In0.125Ga0.875As0.6875P0.3125/Al0.1875Ga0.8125As on InAs(001) by ML-HSE06 with spin–orbit coupling → predicted first layer's gap 0.354 eV
LaMgZn2Ga2 (space group P-3m1) by ML-DFT (r2SCAN) → elastic constant (C13) 37 GPa
La5Al6GeSbRh2 (space group Pmm2) by ML-DFT (r2SCAN) → predicted band gap with spin-orbit coupling 0.00 eV
Cs9Rb3Li3V4O16 (space group I-43m) by ML-DFT (r2SCAN) → largest atomic moment 0.42 μB
SrAgS2 (space group C2/c) by ML-DFT (r2SCAN) → predicted least direct gap 0.65 eV
CaNiAg2 (space group Cmcm) by ML-DFT (r2SCAN) → reflectance (dip in reflectance) 54.1 %
Ta2ZnN (space group P-3m1) by ML-DFT (r2SCAN) → Poisson ratio 0.295
BaSO4 (space group P21/c), barium-on-oxygen antisite defect (Ba_{O}) by ML-r²SCAN with HSE06 band edges (remark: further charges may be stable) → transition level below conduction band (0/-1) 2.10 eV